ML-r2SCAN+U gives MnMo₄AsO₁₆ (P1̄) a vibrational free energy (298 K) of 45 meV/atom.
ML-r2SCAN+rVV10 gives Na2ReBr6 (P21/c) a vibrational free energy (298 K) of -55 meV/atom.